Surrogate-model predictions for materials that may not exist (not calculations).

Calculations on Ac<sub>2</sub>CoInO<sub>6</sub> (space group C2/m, #12) with ML-r²SCAN+U yield a mean atomic volume of 13.1 Å³ per atom.

Calculations on TiRhSi<sub>2</sub> (space group P2<sub>1</sub>, #4) with ML-r²SCAN yield a C<sub>13</sub> of 124 GPa.

Calculations on Hf<sub>2</sub>AuAg<sub>2</sub> (space group C2/m, #12) with ML-r²SCAN yield a solar absorptance of an opaque sample of 47.0 %.

With ML-r²SCAN, we obtain for the (110) face of ordered Hg<sub>0.5</sub>Zn<sub>0.5</sub>S (space group Pmc2<sub>1</sub>, #26) (from the bulk band edges) a conduction band minimum below the vacuum level of 4.90 eV.

With ML-r²SCAN+rVV10, we obtain for KMo<sub>2</sub>S<sub>6</sub> (space group R3m, #160) a net magnetization of 0.012 T.

Calculations on Ir<sub>2</sub>Pt (space group Cm, #8) with ML-r²SCAN yield a net magnetization of 0.052 T.

With ML-r²SCAN, we obtain for LaNiPO (space group P4/nmm, #129) a solar absorptance of an opaque sample of 59.2 %.

Calculations on Ca<sub>2</sub>AuSn<sub>3</sub> (space group Fmmm, #69) with ML-r²SCAN yield a mean atomic volume of 27.9 Å³ per atom.

Calculations on SrSc<sub>3</sub>Bi<sub>4</sub> (space group P-3m1, #164) with ML-r²SCAN+rVV10 yield a C<sub>abs</sub>/V of a small sphere in water (700–1350 nm) of 6.35 μm²/μm³.

With ML-r²SCAN, we obtain for ScAlTeO6 (space group P-31c) an electron effective mass m<sub>e</sub>* along the c direction of 2.07 m_0.

Calculations on Ba<sub>2</sub>YBe<sub>2</sub>B<sub>12</sub>Rh<sub>24</sub> (space group P-4m2, #115) with ML-r²SCAN yield an ε<sub>2</sub> at 1.25 eV excluding the intraband (Drude) term of 28.1.

With ML-r²SCANh, we obtain for Sr<sub>15</sub>NiSn<sub>8</sub>O<sub>32</sub> (space group Cm, #8) a magnetic moment of 0.040 μB per atom.

Calculations on Rh<sub>2</sub>Au<sub>2</sub>Pd<sub>7</sub> (space group P4/mmm, #123) with ML-r²SCAN yield a T<sub>D</sub> of 287 K.

With ML-r²SCAN+SOC, we obtain for SbBO3 (space group P2/c) a spin-splitting parameter α of the conduction band of 0.0000 eV Å.

With ML-r²SCAN+rVV10, we obtain for Ba<sub>3</sub>Sr<sub>3</sub>As<sub>4</sub>P<sub>2</sub> (space group P-62m, #189) a bulk modulus of 42 GPa.

With ML-r²SCAN, we obtain for ZrNb4Fe3Ni6W2 (space group P-3m1) a longitudinal sound velocity of 5.59 km/s.

With ML-r²SCAN+rVV10, we obtain for C12H12Ag3N8 (space group P-1) a ratio of bulk modulus to shear modulus of 2.48.

Calculations on AgPuP2Se6 (space group C2) with ML-r²SCAN+rVV10 yield a shear-wave speed c<sub>s</sub> of 1.46 km/s.

Calculations on Li<sub>7</sub>Hf<sub>2</sub>Ti<sub>2</sub>V<sub>5</sub>O<sub>24</sub> (space group P2/c, #13) with ML-r²SCAN yield a magnon bandwidth of 19.1 meV.

Calculations on Ag<sub>2</sub>SiO<sub>3</sub>(011) (P2<sub>1</sub>2<sub>1</sub>2<sub>1</sub>) covered by LiCl(100) (Fm-3m) with ML-r²SCAN+rVV10 with HSE06 band edges yield a conduction band discontinuity ΔE<sub>c</sub> (positive if higher in the film) of 4.20 eV.

Calculations on Sc<sub>3</sub>Co<sub>2</sub>Ni<sub>2</sub>Rh<sub>4</sub>N (space group Pm-3m, #221) with ML-r²SCAN yield a magnitude of the spin polarization at the Fermi level of 46.8 %.

Calculations on BaCa3Si2 (space group Pmc21) with ML-r²SCAN yield a mean longitudinal optical phonon energy of 27.1 meV.

Calculations on Rh<sub>3</sub>Cu<sub>3</sub>Au<sub>2</sub> (space group P3m1, #156) with ML-r²SCAN yield a C<sub>13</sub> of 127 GPa.

With ML-r²SCAN+SOC, we obtain for Mg3FeGe2O8 (space group Pmc21) a valence-band spin splitting of 0.07 meV.

Calculations on NpRu<sub>2</sub>Si<sub>2</sub> (space group I4/mmm, #139) with ML-r²SCAN yield a Young's modulus E of 226 GPa.

Calculations on Cs2PdAg2 (space group R-3m) with ML-r²SCAN+rVV10 yield an ε<sub>2</sub> at 0.75 eV excluding the intraband (Drude) term of 12.0.

With ML-r²SCAN+rVV10, we obtain for Ac<sub>4</sub>GeSe<sub>3</sub> (space group I4/mmm, #139) a largest gap in the phonon spectrum of 8 1/cm.

Calculations on Sr<sub>3</sub>Ta<sub>11</sub>Nb<sub>3</sub>Co<sub>6</sub>Rh<sub>6</sub> (space group I4/mmm, #139) with ML-r²SCAN yield an ε<sub>2</sub> at 0.75 eV excluding the intraband (Drude) term of 41.9.

Calculations on SnSbTePIr2 (space group P21) with ML-r²SCAN yield a universal anisotropy factor A<sub>U</sub> of 0.286.

With ML-r²SCAN+U, we obtain for KNiTc<sub>2</sub>O<sub>8</sub> (space group C2/m, #12) a mean atomic volume of 16.3 Å³ per atom.

With ML-r²SCAN, we obtain for Zr<sub>2</sub>MoB<sub>2</sub> (space group R3m, #160) a reflectivity (450 nm) of 49.5 %.

Calculations on Ag<sub>2</sub>InAlTe<sub>4</sub> (space group I-42m, #121) with ML-r²SCAN+rVV10 and r²SCAN yield an IR intensity of the most intense mode of 611 km/mol.